These calculated values have been blurred a little, so none is exact

Formula; Symmetry; Case; Method; Remark; Result
bulk 2H-molybdenum(IV) sulfide; -; diffusion of interstitial F, q = -1; approximate HSE06 hybrid DFT; r2SCAN's barrier changed by -0.11 eV from the smaller supercell to the larger, so it may not be converged in the cell's size; migration barrier in the (0 0 1) plane 1.06 eV
HfO2; Pca21; Nb migration by the vacancy mechanism, polar orthorhombic, on Hf's site, paired with a vacancy of Hf, charge -3; approximate r2SCAN meta-GGA; The r2SCAN search in the smaller supercell gave a path whose top lies 0.3 eV above this path's highest saddle in that same cell; Em along [0 0 1] 2.58 eV
HfZrO4; Pc; P migration by the interstitial mechanism, ordered ferroelectric, charge +5; approximate r2SCAN meta-GGA; r2SCAN's barrier changed by -0.33 eV from the smaller supercell to the larger, so it may not be converged in the cell's size; Em along [1 0 0] 1.2 eV
α-quartz germanium oxide; -; diffusion of interstitial K, q = +1; approximate r2SCAN meta-GGA; -; Em along [0 0 1] 0.45 eV
garnet Y₃Al₅O₁₂; -; migration of the C(O)–V(O) pair, q = 0; approximate r2SCAN meta-GGA; -; migration energy (Em) for three-dimensional transport 3.04 eV
bixbyite scandium(III) oxide; -; diffusion of interstitial Ar, q = 0; approximate HSE06 hybrid DFT; -; migration energy (Em) for three-dimensional transport 2.89 eV
diamond-cubic germanium; -; diffusion of interstitial Sn, q = +2; approximate r2SCAN meta-GGA; -; migration energy (Em) for three-dimensional transport 1.09 eV
bulk 2H-tungsten(IV) sulfide; -; diffusion of interstitial H, q = +1; approximate HSE06 hybrid DFT; -; migration barrier in the (0 0 1) plane 0.4 eV
wurtzite gallium mononitride; -; diffusion of interstitial Cu, q = +1; approximate HSE06 hybrid DFT; -; migration barrier in the (0 0 1) plane 0.59 eV
θ-aluminium oxide; -; diffusion of interstitial Hf, q = +4; approximate r2SCAN meta-GGA; "The lowest form distorts the whole of the smaller supercell, so paths through it had only the larger one's lighter search; In r2SCAN a form with the displaced host atom further from the guest, or the host further rearranged, lies up to 0.3 eV below the lowest compact form"; Em along [0 1 0] 2.19 eV
Cu2O; Pn-3m; P migration by the interstitial mechanism, cuprite, charge +1; approximate r2SCAN meta-GGA; At the highest saddle the closed shell isn't the lowest electronic state; migration energy (Em) for three-dimensional transport 1.57 eV
tetragonal zirconium oxide; -; diffusion of interstitial F, q = -1; approximate r2SCAN meta-GGA; With this defect the whole of the smaller supercell can distort from the tetragonal structure, and fall in r2SCAN by 0.4 eV; migration energy (Em) for three-dimensional transport 1.61 eV
WC-type tantalum(III) nitride; -; migration of the P(N)–V(N) pair; approximate r2SCAN meta-GGA; -; migration barrier in the (0 0 1) plane 5.03 eV
BN; P63/mmc; O migration by the interstitial mechanism, hexagonal, charge 0; approximate r2SCAN meta-GGA; -; migration barrier in the (0 0 1) plane 0.42 eV
zincblende gallium monoarsenide; -; diffusion of interstitial Ge, q = 0; approximate HSE06 hybrid DFT; -; migration energy (Em) for three-dimensional transport 1.03 eV
CaF2; Fm-3m; vanadium migration by the interstitial mechanism, fluorite-type, charge +2, unpaired electrons: 3; approximate r2SCAN meta-GGA; r2SCAN's barrier changed by -0.35 eV from the smaller supercell to the larger, so it may not be converged in the cell's size; migration energy (Em) for three-dimensional transport 2.44 eV
zincblende boron monoarsenide; -; diffusion of interstitial Zn, q = +2; approximate r2SCAN meta-GGA; -; migration energy (Em) for three-dimensional transport 1.5 eV
La2O3; P-3m1; N migration by the interstitial mechanism, hexagonal, charge -3; approximate r2SCAN meta-GGA; -; migration barrier in the (0 0 1) plane 0.93 eV
InGaZnO4; P2/m; vanadium migration by the interstitial mechanism, ordered crystalline, charge +2, unpaired electrons: 3; approximate HSE06 hybrid DFT; "In r2SCAN a form with the displaced host atom further from the guest, or the host further rearranged, lies up to 0.3 eV below the lowest compact form; At the lowest form or the saddle a carrier is only weakly bound, and spreads over much of the supercell"; Em along [0 1 0] 0.92 eV
SiO2; P3221; Zr migration by the interstitial mechanism, α-quartz, charge +2, unpaired electrons: 2; approximate HSE06 hybrid DFT; -; Em along [0 0 1] 0.36 eV
zincblende zinc telluride; -; diffusion of interstitial As, q = -1; approximate r2SCAN meta-GGA; -; migration energy (Em) for three-dimensional transport 0.29 eV
zircon-type ZrSiO₄; -; diffusion of interstitial Ta, q = +2, unpaired electrons: 1; approximate r2SCAN meta-GGA; -; Em along [0 0 1] 0.04 eV
bixbyite yttrium(III) oxide; -; migration of the S(O)–V(O) pair, q = +2; approximate HSE06 hybrid DFT; -; migration energy (Em) for three-dimensional transport 2.41 eV